{"compound": "Ba3Zr2TaNbO12", "space_group": "Cmmm", "method": "ML-HSE06", "predicted band gap E_g [eV]": 3.72}
{"compound": "SrAl2SiN4", "space_group": "I-42m", "system": "silicon antisite on the aluminum site (SiAl)", "method": "ML-r²SCAN with HSE06 band edges", "remark": "further charges may be stable", "transition level ε(1+/0) measured from the VBM [eV]": 4.01}
{"compound": "Tl2Cr2SnTe6P2S7", "space_group": "P21/c", "method": "ML-r²SCAN", "m_h [m₀]": 2.72}
{"compound": "GeSiAs", "space_group": "R-3m", "system": "at T = 300 K", "method": "ML-r²SCAN", "κ_lat without phonon-isotope scattering [W/(m K)]": 42}